Surrogate-model predictions

formula, space group, case, functional, remark, result
beta-Ga2O3, -, Sr replacing Ga adjacent to Li replacing Ga (Sr(Ga)–Li(Ga)), estimated HSE06, shallow levels aren't counted, (−/2−) charge transition level above the VBM 2.37 eV
m-HfO2, -, interstitial F adjacent to La replacing Hf (F(i)–La(Hf)), ML-HSE06, -, pair binding energy (positive if bound) for neutral defects 1.79 eV
corundum Al2O3, R-3c, "diffusion of interstitial C, charge state 0", estimated r2SCAN, -, migration barrier 2.94 eV
4H-SiC, P63mc, Cl on Si's site next to Ga on Si's site, ML-predicted HSE06, -, pair binding energy (positive if bound) for Fermi level at the valence band maximum 1.16 eV
diamond cubic Si, Fd-3m, interstitial Li next to interstitial Na, ML-estimated HSE06, -, pair binding energy (positive if bound) for (Li(i)-Na(i))[2+] from Li(i)[+] + Na(i)[+] -0.33 eV